Predictions of a model fitted to DFT (not calculations)

amorphous La54H46 at 1.923 g/cm³ by ML-r2SCAN+rVV10 (remark: a learned potential made the glass) → Young's modulus E 40.8 GPa
Ta$_2$O$_5$-doped GeO$_2$ glass (16.3 mol% Ta$_2$O$_5$) by ML-r2SCAN+rVV10 (remark: a learned potential made the glass) → Young's modulus E 60 GPa